Surrogate-model predictions

Calculations on a nearest-neighbor pair of Zr in place of one Al atom and Zn substituting for Al in wurtzite AlN with ML-HSE06 (remark: shallow levels aren't counted) yield an energy of the +1/0 transition above the valence band top of 0.4 eV.
With ML-predicted HSE06, we obtain for the Nb_Al-O_i complex in alpha-Al2O3 [R-3c] (remark: shallow levels aren't counted) a transition level above valence band (-2/-3) of 7.88 eV.
Calculations on the nearest-neighbour pair of O at a site normally held by Ge and Mo substituting for Ge in rutile GeO2 with ML-estimated HSE06 (remark: shallow levels aren't counted) yield a transition level above valence band (+4/+3) of 0.1 eV.
Calculations on Br on O's site next to interstitial N in polar orthorhombic HfO2 with ML-predicted HSE06 (remark: shallow levels aren't counted) yield a 0/-2 thermodynamic level (from VBM) of 5.27 eV.
Calculations on P on O's site next to interstitial Ga in beta-Ga2O3 with estimated HSE06 (remark: shallow levels aren't counted) yield a ε(+2/0) above the valence band maximum of 4.03 eV.
With ML-HSE06, we obtain for Mg on the Zn sublattice adjacent to Re at a site normally held by Zn in crystalline InGaZnO4, with Ga and Zn ordered in rows (remark: shallow levels aren't counted) a transition level above valence band (+4/+3) of 0.93 eV.
With surrogate HSE06, we obtain for the V_Hf-Fe_i complex in HfZrO4 [Pc] (an ordered alloy) (remark: shallow levels aren't counted) a -2/-3 charge-state transition energy above the VBM of 3.71 eV.
With surrogate HSE06, we obtain for the nearest-neighbour configuration of In at a site normally held by Mg and an extra C atom between lattice sites in rock-salt MgO (remark: shallow levels aren't counted) a transition level above valence band (0/-1) of 4.73 eV.
With surrogate HSE06, we obtain for the C_Zn substitutional defect directly beside the Ti_Zn substitutional defect in wurtzite ZnO [P63mc] (remark: shallow levels aren't counted) a ε(+2/+1) above the valence band maximum of 2.18 eV.
With ML-estimated HSE06, we obtain for interstitial Fe next to interstitial Na in silicon (remark: shallow levels aren't counted) a ε(+2/+1) − E_V of 0.33 eV.
Calculations on Ga replacing an O atom paired with Si replacing a Hf atom in hafnon, HfSiO4 with surrogate HSE06 (remark: shallow levels aren't counted) yield a transition level above valence band (+1/0) of 3.65 eV.
Calculations on a nearest-neighbor pair of substitutional lanthanum on the zirconium sublattice and copper substituting for silicon in zircon, ZrSiO4 with ML-HSE06 (remark: shallow levels aren't counted) yield a E(-2/-3) − E_VBM of 2.63 eV.
Calculations on a vacancy on the Ce sublattice and one Mg atom in place of a host Ce atom side by side in ceria (CeO2) [Fm-3m] with estimated HSE06 (remark: shallow levels aren't counted) yield a location of ε(-2/-3) above the valence band edge of 1.61 eV.
With ML-estimated HSE06, we obtain for a Si atom occupying a B site next to an extra, interstitial Mn atom in bulk hexagonal BN (remark: shallow levels aren't counted) a transition level above valence band (+3/+2) of 0.85 eV.
With estimated HSE06, we obtain for the O-on-C substitution with Ag at a site normally held by Si as its nearest neighbour in 3C-SiC [F-43m] (remark: shallow levels aren't counted) an energy of the +1/0 transition above the valence band top of 0.52 eV.
With ML-estimated HSE06, we obtain for one Cl atom in place of a host O atom with a single Ni interstitial as its nearest neighbour in bixbyite Sc2O3 (remark: shallow levels aren't counted) a +1/0 charge-state transition energy above the VBM of 5.03 eV.
Calculations on a H atom at an interstitial site beside an extra, interstitial C atom in monoclinic ZrO2 with ML-estimated HSE06 (remark: shallow levels aren't counted) yield a ε(-1/-3) − E_V of 4.71 eV.
Calculations on substitutional Ag on the Ga sublattice paired with Br at a N site in wurtzite GaN with ML-HSE06 (remark: shallow levels aren't counted) yield a ε(+1/0) referenced to the valence band edge of 0.75 eV.
With ML-estimated HSE06, we obtain for a nearest-neighbor pair of an O_S substitution and a Mg_W substitution in bulk 2H-WS2 (remark: shallow levels aren't counted) a (-2/-3) level measured from the valence band maximum of 1.14 eV.
Calculations on Mg on C's site next to interstitial Fe in diamond with surrogate HSE06 (remark: shallow levels aren't counted) yield a ε(+2/+1) referenced to the valence band edge of 0.57 eV.
With ML-predicted HSE06, we obtain for F on P's site next to O on P's site in zinc-blende GaP (remark: shallow levels aren't counted) a location of ε(+1/0) above the valence band edge of 1.43 eV.
With ML-HSE06, we obtain for substitutional Ga on the Si sublattice paired with a F interstitial in Si2N2O [Cmc21] (remark: shallow levels aren't counted) a ε(0/-1) referenced to the valence band edge of 1.6 eV.